Read every value below as a machine-learned estimate of what the stated method would give, not as a calculation or measurement. Some random noise has been added.

In the case of rock salt-type HfC(110) coated with Li(110), with 12.6 atoms/nm² of B at the boundary (remark: not checked against measurements), the impurity-modified work of separation from ML-predicted r2SCAN is 1.93 J/m2.
Density functional theory with ML-predicted r2SCAN puts the relaxed interfacial work of separation for the CoAl(110)-on-WSi-ended W5Si3(110) (W5Si3 structure) interface carrying S at 3.0 atoms per nm² (remark: not checked against measurements) at 2.2 J/m².
The ML-predicted r2SCAN relaxed film-substrate work of separation for a layer of TiN(001) on a substrate of WC-ended W2C(110) (ζ-Fe2N structure) with S at a coverage of 0.56 ML sandwiched between them (remark: not checked against measurements) is 0.6 J/m2.
For the relaxed work of separation of Cd(0001) on B-ended aluminium diboride-type AlB2(0001) with 12.9 F atoms per square nanometre trapped beneath the film (remark: this method has passed no lab check, and failed one on pairs that react), ML-predicted r2SCAN+rVV10 yields 0.43 J/m2.
Note on a film of Tl(0001) on PtCoO2(11-20) (delafossite structure) with 1.0e15 Ti atoms per square centimetre at the interface (remark: this method has passed no lab check, and failed one on pairs that react): separation energy per unit area (after relaxation, impurity kept on the side that minimizes the energy) with ML-predicted r2SCAN+rVV10 is 1.72 J/m².
The relaxed work of adhesion for Ag(001) on MgF2(100) (rutile structure) with 3.6e14 O atoms per square centimetre trapped beneath the film (remark: this method failed a lab check: a work of adhesion's change between two substrates), according to ML-predicted r2SCAN+rVV10, is 0.6 J/m².
For a layer of Ta(110) on a substrate of rhombohedral trifluoride-type AlF3(01-12) with 1.0e15 S atoms per square centimetre sandwiched between them (remark: not checked against measurements), the work of adhesion (energy per area to part the interface into relaxed surfaces, leaving the impurity where the energy is lower) at the ML-predicted r2SCAN level of theory is about 0.2 J/m2.
When the Ru(0001)/NbC(001) (rock salt structure) stack with Cl impurities at 1.1e15 cm⁻² between the layers (remark: not checked against measurements) is treated with ML-predicted r2SCAN, the relaxed adhesion energy (work per area to split the interface, minimized over which surface keeps the impurity) is 0.9 J/m2.
With the ML-predicted r2SCAN+rVV10 functional, the relaxed separation energy per unit area for Pd(111) in contact with β-silicon nitride-type Si3N4(10-10) across an interface containing 5.7e14 Cl atoms per square centimetre (remark: this method failed its lab check) works out to 0.94 J/m2.
Based on ML-predicted r2SCAN+rVV10, the interfacial work of separation for the NiAl(110)-on-TaN(110) (rock salt structure) interface carrying 3.7 atoms/nm² of Cl (remark: this method has passed no lab check, and failed one on pairs that react) is estimated at about 0.3 J/m2.
Property: work of separation (relaxed separated slabs minus the joined interface, per unit area, with the impurity on its preferred side); system: In(101) deposited over an amount of C equivalent to 1/2 ML on Nb-ended aluminium diboride-type NbB2(0001) (remark: this method has passed no lab check, and failed one on pairs that react); ML-predicted r2SCAN+rVV10 value: 2.56 J/m².
The ML-predicted r2SCAN+rVV10 number for the relaxed separation work (lower of the values for leaving the impurity on the film or on the substrate) of a film of AgMg(110) on aluminium diboride-type ScB2(10-11) with 0.83 ML of Cl at the interface (remark: this method has passed no lab check, and failed one on pairs that react) is about 1.3 J/m2.
Q: What is the ML-predicted r2SCAN+rVV10 impurity-modified work of separation for Pd(001)/CdF2(111) (fluorite structure) with 0.73 ML of C between film and substrate (remark: this method failed a lab check: a work of adhesion's change between two substrates)? A: 0.67 J/m2.
